Estimates from a network trained on simulations for possibly hypothetical materials (not calculations)

With ML-r2SCAN+rVV10 and r2SCAN, we obtain for KPrGeSe₄ (space group P2₁, monoclinic) a mean longitudinal polar phonon of 20.0 meV.
With ML-DFT (r2SCAN), we obtain for TiNiIr₂ (space group Cmcm, orthorhombic) a log moment slope with log volume of 5.79.
Calculations on Pt3Sn(111) on GeO2(110) (rutile structure) with ML-r2SCAN+rVV10 (remark: this method failed a lab check) yield a work of adhesion (at most twice the metal's surface energy) of 0.98 J/m².
With ML-hybrid DFT (HSE06), we obtain for beta-NaOH·4H₂O a predicted band gap with spin-orbit coupling of 6.52 eV.